LiCuZnGeTe₄ (#82); ML-HSE06 + SOC; mean electron mass 0.33 electron masses
La3ReO6Cl3 (P63/m); ML-r2SCAN+rVV10; mean electron mass 6.4 electron masses
C14H10MnN6Ru (C2/m); ML-r2SCAN+rVV10; mean electron mass 5.7 electron masses
Ti₃VB₃Pb₉O₂₈ (#62); ML-DFT-r2SCAN; mean electron mass 1.39 electron masses
ZnPdCl₆ (zinc palladium chloride) (#163); ML-r2SCAN+rVV10; mean electron mass 5.7 electron masses
Li₅Ca₅Fe₃Co₂N₁₀ (#3); ML-DFT-r2SCAN; mean electron mass 6.2 electron masses
C10H8I2N2Zn (P21/c); ML-r2SCAN+rVV10; mean electron mass 7.0 electron masses
C₁₆H₁₂F₄O₄Zn (#15); ML-r2SCAN+rVV10; mean electron mass 6.4 electron masses
AgGa₂PO₆ (#15); ML-DFT-r2SCAN; mean electron mass 0.45 electron masses
Ba4PdPt3F24 (Amm2); ML-DFT-r2SCAN; mean electron mass 9.9 electron masses
CaPtH₆ (calcium platinum hydride) (#186); ML-DFT-r2SCAN; mean electron mass 0.63 electron masses
B₂BrClO₄F₈ (#1); ML-r2SCAN+rVV10; mean electron mass 11.6 electron masses